At the ML-r²SCAN level, LaPSe₄ [I4₁/amd] (300 K) shows a heat-capacity-weighted anharmonic linewidth-to-frequency ratio in percent of 2.12.
At the ML-r²SCAN level, RbTaTeO6 [Imma] (at 300 K) shows a heat-capacity-weighted anharmonic linewidth-to-frequency ratio in percent of 3.78.
At the ML-r2SCAN+U level, ZnNiSb2O5 [P-1] (at 300 K) shows a heat-capacity-weighted anharmonic linewidth-to-frequency ratio in percent of 3.18.
According to ML-r²SCAN, Cu₂CdGeSe₂S₂ [C2] (300 K) has a heat-capacity-weighted anharmonic linewidth-to-frequency ratio in percent of 3.19.
According to ML-r2SCAN+U, LaV4Cu3TeO14 [Im-3] (at 300 K) has a heat-capacity-weighted anharmonic linewidth-to-frequency ratio in percent of 2.95.
According to ML-r²SCAN, cadmium tellurite [P4₁] (300 K) has a heat-capacity-weighted anharmonic linewidth-to-frequency ratio in percent of 5.12.
At the ML-r²SCAN level, Ba2HoTaO6 [I4/m] (at 300 K) shows a heat-capacity-weighted anharmonic linewidth-to-frequency ratio in percent of 4.31.
According to ML-r2SCAN+rVV10, Cs₄Li₄Cu₂Si₃S₁₁ [P1̄] (300 K) has a heat-capacity-weighted anharmonic linewidth-to-frequency ratio in percent of 4.83.
According to ML-r2SCAN+U, Sr₃HfV₂O₉ [P3̄m1] (300 K) has a heat-capacity-weighted anharmonic linewidth-to-frequency ratio in percent of 3.34.
According to ML-r2SCAN+rVV10, zinc selenite [P1̄] (300 K) has a heat-capacity-weighted anharmonic linewidth-to-frequency ratio in percent of 3.21.
According to ML-r²SCAN, AuLaN₂ [R3̄m] (300 K) has a heat-capacity-weighted anharmonic linewidth-to-frequency ratio in percent of 1.81.
At the ML-r2SCAN+U level, Mg₆MnVO₈ [P4/mmm] (300 K) shows a heat-capacity-weighted anharmonic linewidth-to-frequency ratio in percent of 0.97.